* Mn$_{15}$Sb$_{49}$ (No. 148): ML-r2SCAN estimated band-gap energy 0.00 eV
* Ba$_4$Sr$_2$Mo$_9$ (No. 12), (1 3 $\bar{1}$) slab: an ML model of the study of adsorption in HSE06 (starting from r²SCAN's structures) HSE06 adsorption energy of S -2.92 eV
* Zn2SbN3 (P3m1): ML-r2SCAN electronic dielectric permittivity ε$_{el}$ (r2SCAN meta-GGA) 7.86
* YZn$_{12}$/GaSb(001): ML-r²SCAN with HSE06 band edges (remark: this method failed a lab check) electron Schottky barrier 0.28 eV